# Approximate values from a learned model for known or invented materials

ML-r2SCAN+rVV10 run on amorphous Hf77Al20Ti3 oxide (remark: a learned potential made the glass) finished: average number of nearest neighbors per cation = 6.07
ML-r2SCAN+rVV10 run on (Ta₂O₅)₀.₅₃(Al₂O₃)₀.₂₁(P₂O₅)₀.₁₅(Nb₂O₅)₀.₁₁ glass (remark: a learned potential made the glass) finished: average number of nearest neighbors per cation = 5.04
ML-r2SCAN shifted to the HSE06 gap run on GaCr₅O₈ [P1] finished: birefringence in the long-wavelength limit = 0.078
ML-r²SCAN run on Ba₃O₂(SO₄) [Cmc2₁] finished: estimated smallest direct band-gap energy Eg,dir = 2.74 eV
ML-HSE run on IrSbTe [P2₁3], antimony monovacancy (remark: further charges may be stable) finished: (+/0) donor level below the conduction band = 0.61 eV
ML-r2SCAN+U+rVV10 run on Co₃SO₈ [R-3m] finished: C_abs/V of a small sphere in water (400–700 nm) = 3.69 μm²/μm³
ML-r2SCAN with HSE06 band edges run on AlGaSb₂(001)–Ru₂P interface (remark: this method failed a lab check) finished: hole Schottky barrier = 0.33 eV
ML-r2SCAN+rVV10 run on I4mm BaSrTi₂O₆(110) [perovskite (100)] covered by Fm-3m K₂PtCl₆(100) finished: shortest interatomic distance across the interface = 2.73 Å
ML-r²SCAN run on KNiIO₆ [P312] finished: mean phonon frequency = 403 cm^-1
ML-r²SCAN run on Cs₂AsOF₅ [I4mm] finished: hole effective mass in the ab plane = 8.2 mₑ
ML-r²SCAN run on Ce(AsO₄)F [Pnma] finished: zero-point energy = 64.8 meV per atom
ML-r2SCAN+U run on Ta24Mn4Fe2Bi3Sb3 [P2] finished: saturation magnetisation μ_0M_s = 0.004 T